Approximate values from a learned model for real and hypothetical materials.

| Compound | Symmetry | Functional | Shear modulus G [GPa] |
|---|---|---|---|
| LaPa₇Te₄₀ | P6₃/mmc, no. 194 | ML-r2SCAN | 10.8 |
| phosphoric anhydride (P₂O₅) | Pbam, no. 55 | ML-r2SCAN | 56 |
| ScZr₂Sn₉ | P4/mmm, no. 123 | ML-r2SCAN | 17.0 |
| CoNi₆Zn | Fm3̄m, no. 225 | ML-r2SCAN | 94 |
| ThP₄O₁₂ | P1̄, no. 2 | ML-r2SCAN | 25.5 |
| CaY2Bi2 | I4/mmm | ML-r2SCAN | 25.1 |
| La₄VCu₄Pd₄ | Pmm2, no. 25 | ML-r2SCAN | 23.1 |
| KAgCdSe₂ | Cmme, no. 67 | ML-r2SCAN+rVV10 | 10.6 |
| Rb₂La₅Y₂Te₆ | C2/m, no. 12 | ML-PBEsol | 18.8 |
| Hf₃Mn₂As₃N₉O₂ | I4̄3m, no. 217 | ML-r2SCAN | 53 |
| LaScMnCoSi₂ | P4̄m2, no. 115 | ML-r2SCAN | 57 |
| MoReSi2 | P21 | ML-r2SCAN | 125 |
| CaNbGa₆Ag₄Os | P6̄m2, no. 187 | ML-r2SCAN | 39.3 |
| Ag₂Cu₉AuO₆ | P3̄m1, no. 164 | ML-r2SCAN+U | 8.4 |
| Y₄As₂PSe | P2/m, no. 10 | ML-r2SCAN | 59 |
| Lu₂MnO₄ | Cccm, no. 66 | ML-r2SCAN+U | 56 |